Estimated by a model fitted to DFT

At the ML-predicted r²SCAN+rVV10 level, the NbIr (101)/W5Si3 (101) interface shows a work of separation of 4.65 J/m².
According to ML-predicted r²SCAN+rVV10, TiN (001) on MoSi-terminated Mo3Si (001) (A15 type) (remark: this method has passed no lab check, and failed one on pairs that react) has a work of separation of 2.25 J/m².
At the ML-predicted r²SCAN+rVV10 level, the Ti6Ge5 (110)/AgCoO2 (0001) interface (remark: this method failed a lab check: work of separation) shows a work of separation of 2.64 J/m².
According to ML-predicted r²SCAN+rVV10, Ce (111) on Ta-terminated Ta2AlC (0001) (211 MAX type) (remark: this method has passed no lab check, and failed one on pairs that react) has a work of separation of 3.59 J/m².